Estimated by a model fitted to DFT

Crystal  Theory  Remark  W_sep [J/m2]
rhombohedral NaInSe2(11-20)/monoclinic As2S3(010)  estimated r2SCAN+rVV10  -  0.3
hexagonal Tc(0001)/rhombohedral CuAlO2(11-20)  estimated r2SCAN+rVV10  this method failed a lab check: work of separation  1.8
antifluorite Ir2P(100)/rhombohedral Ca2PI(10-14)  estimated r2SCAN+rVV10  this method failed a lab check: work of separation  2.2
bct In(001)/tetragonal La2O2Te(103)  estimated r2SCAN+rVV10  this method failed a lab check: work of separation  0.6
α-Ti3AlC2(0001)/orthorhombic Ir2Si(001)  estimated r2SCAN+rVV10  -  5.3
orthorhombic Na2PtO2(010)/cubic InSb(110)  estimated r2SCAN+rVV10  -  0.5
orthorhombic ZrSi(010)/TiAl3-type NbGa3(112)  estimated r2SCAN+rVV10  -  3.1
rhombohedral Bi4Se3(0001)/rhombohedral GeSb2Te4(0001)  estimated r2SCAN+rVV10  this method failed a lab check: work of separation  0.4
tetragonal TaO2(101)/tetragonal Nb5Ge3(110)  estimated r2SCAN+rVV10  -  2.9
α-Co2Si(101)/hexagonal Tb(10-10)  estimated r2SCAN+rVV10  -  4
R-3m Y2C(0001) on P42/mnm TiO2(101)  estimated r2SCAN+rVV10  this method failed a lab check: work of separation  2.9
orthorhombic CoB(110)/cubic NbC(100)  estimated r2SCAN+rVV10  -  2.9